Machine-learning estimates, not calculations

Within estimated HSE06, one Ba atom in place of a host Zr atom in the first coordination shell of Si on the Zr sublattice in monoclinic ZrO2 [P21/c] is found to have a binding energy (positive if they attract) (Fermi level at the conduction band's bottom) of 0.34 eV.

Within ML-estimated HSE06, Si substituting for O paired with Zn at a site normally held by Sr at nearest-neighbour distance in tetragonal SrTiO3 [I4/mcm] is found to have a binding energy (positive if they attract) (between neutral defects) of 1.28 eV.

A nearest-neighbor pair of a Na_i interstitial and a chlorine interstitial in bulk 2H-WSe2 was studied in ML-HSE06, where its binding energy, neutral complex from neutral partners equals 0.69 eV.

The Ti_Zn-F_i pair in ZnTe [F-43m] was studied in estimated HSE06, where its binding energy for Ti_Zn(0) + F_i(-1) → Ti_Zn–F_i(-1) equals 0.24 eV.

Within estimated HSE06, Mo on the Zn sublattice with one S atom in place of a host O atom as its nearest neighbour in wurtzite ZnO is found to have a binding energy for Mo_Zn(+2) + S_O(0) → Mo_Zn–S_O(+2) of -0.04 eV.

Within ML-HSE06, the Cu_Ge substitutional defect as a nearest neighbour of Sc substituting for Ge in rutile GeO2 is found to have a binding energy when E_F lies at mid-gap of -0.29 eV.

Within ML-estimated HSE06, Zr on the In sublattice immediately neighbouring an interstitial Li atom in InGaZnO4 [P2/m] (an ordered alloy) is found to have a E_B (neutral) of -0.25 eV.

F at a site normally held by O with the Li_i defect as its nearest neighbour in α-quartz SiO2 was studied in ML-estimated HSE06, where its binding energy with the Fermi level at the conduction band's bottom equals -0.03 eV.

Within ML-estimated HSE06, an extra, interstitial Na atom beside Re at a Ga site in zinc-blende GaAs is found to have a binding energy in the neutral charge state of 0.61 eV.

Within ML-estimated HSE06, Mo on the B site beside an Ag atom occupying a B site in cubic BAs [F-43m] is found to have an association energy for Ag_B(-2) + Mo_B(0) → Ag_B–Mo_B(-2) of 0.34 eV.

The O monovacancy in the first coordination shell of interstitial Cu in α-Al2O3 [R-3c] was studied in ML-predicted HSE06, where its binding energy (attraction positive) for v_O(+2) + Cu_i(+1) → v_O–Cu_i(+3) equals 0.21 eV.

Mo on Ga's site next to Si on Ga's site in In0.5Ga0.5As, with In and Ga in alternate (001) planes (the real alloy is mostly random) was studied in ML-estimated HSE06, where its association energy for Mo_Ga(+1) + Si_Ga(+1) → Mo_Ga–Si_Ga(+2) equals -0.27 eV.

Within ML-HSE06, Zn at a site normally held by Ge paired with one B atom in place of a host Ge atom at nearest-neighbour distance in germanium is found to have a complex binding energy, B_Ge(-1) + Zn_Ge(-2) → B_Ge–Zn_Ge(-3) of -0.6 eV.

The complex formed by a vanadium interstitial defect and In on a lattice site in diamond cubic elemental silicon [Fd-3m] was studied in surrogate HSE06, where its E_b (isolated defects minus complex) for (In_{Si}–vanadium_{i})^{×} from In_{Si}′ + vanadium_{i}^{•} equals 0.7 eV.

Ti on Mg's site next to interstitial Be in rock-salt MgO was studied in surrogate HSE06, where its binding energy when E_F lies at mid-gap equals -0.8 eV.

The In_La-P_O complex in rhombohedral LaAlO3 was studied in estimated HSE06, where its fixed-charge binding energy (q = +3) equals 1.05 eV.

Within ML-estimated HSE06, the nearest-neighbour configuration of La substituting for Hf and an extra O atom between lattice sites in monoclinic HfO2 [P21/c] is found to have an energy lowering upon pairing, La_Hf(-1) + O_i(+2) → La_Hf–O_i(+1) of 1.25 eV.

Within ML-predicted HSE06, Be at a site normally held by Mo immediately neighbouring Zr substituting for Mo in bulk 2H-MoS2 is found to have an equilibrium binding energy at mid-gap of 0.06 eV.

The nearest-neighbour pair of a single Sb atom replacing C and a single Sc atom replacing Si in 4H-SiC was studied in estimated HSE06, where its energy released by the reaction Sb_C(+2) + Sc_Si(0) + h⁺ → Sb_C–Sc_Si(+3) equals 1.27 eV.

A complex of a B_In substitution and B at an In site in zinc-blende InP was studied in ML-HSE06, where its pair binding energy for a Fermi level at the conduction band's bottom equals -0.24 eV.

Within ML-estimated HSE06, a nearest-neighbor pair of cadmium on the tin site and carbon in place of one oxygen atom in rutile SnO2 is found to have a reaction energy gain for C_O(+6) + Cd_Sn(-2) → C_O–Cd_Sn(+4) of 5.1 eV.

Within ML-predicted HSE06, the Si_F-H_i complex in cubic CaF2 is found to have a binding energy for E_F pinned at the conduction band's bottom of -0.59 eV.

Within ML-HSE06, the first-neighbour pair formed by Ti on the B sublattice and interstitial Be in h-BN [P63/mmc] is found to have a charge-conserving binding energy for Ti_B(0) + Be_i(0) → Ti_B–Be_i(0) of 1.45 eV.

Within estimated HSE06, a Mg_In substitution next to tellurium at an oxygen site in bixbyite In2O3 is found to have a reaction energy gain for Mg_In(-1) + Te_O(+6) → Mg_In–Te_O(+5) of 3.54 eV.

Within ML-estimated HSE06, the first-neighbour pair formed by the Na-on-Ga substitution and B substituting for Ga in α-GaN is found to have a complex binding energy, B_Ga(0) + Na_Ga(+1) → B_Ga–Na_Ga(+1) of 1.02 eV.

Within ML-predicted HSE06, one Ca atom in place of a host Si atom immediately neighbouring substitutional Ga on the Si site in β-Si3N4 is found to have a binding energy (positive if they attract) (Ca_Si(-2) + Ga_Si(-1) → Ca_Si–Ga_Si(-3)) of -1.31 eV.

The nearest-neighbour configuration of substitutional In on the Hf site and one Ti atom in place of a host Hf atom in HfZrO4 [Pc] (an ordered alloy) was studied in ML-predicted HSE06, where its binding energy (attraction positive) for In_Hf(0) + Ti_Hf(+1) → In_Hf–Ti_Hf(+1) equals 0.31 eV.

Within ML-estimated HSE06, the nearest-neighbour configuration of the F-on-N substitution and Al substituting for Si in orthorhombic Si2N2O is found to have a neutral binding energy of 3.37 eV.

Within ML-estimated HSE06, a vacant C site paired with F substituting for C at nearest-neighbour distance in diamond is found to have a binding energy (attraction positive) for F_C(-1) + v_C(-1) → F_C–v_C(-2) of 3.97 eV.

Zr in place of one Ti atom paired with a missing Ti atom in rutile TiO2 was studied in surrogate HSE06, where its binding energy of the 0 complex equals -0.02 eV.

Within surrogate HSE06, one As atom in place of a host O atom with the K_Sn substitutional defect as its nearest neighbour in litharge-type SnO is found to have a binding energy (positive if they attract) (As_O(-1) + K_Sn(-1) + h⁺ → As_O–K_Sn(-1)) of 0.2 eV.

A complex of Cd on the W site and Cl replacing a S atom in bulk 2H-WS2 was studied in estimated HSE06, where its binding energy of the neutral pair equals 2.14 eV.